MgB2C2 (space group Cmce), Ni on Mg's site | ML-HSE06 (remark: further charges may be stable) | E(+/0) - E_VBM: 0.01 eV